Crystal & Space group & System & Method & Result \\
\hline
ZnPd3O7 & R-3 & - & ML-r2SCAN meta-GGA & E$_{form}$ -0.7 eV per atom \\
CdZnS2 & R3m & (10-11) surface & ML-r2SCAN meta-GGA & ionisation energy 6.2 eV \\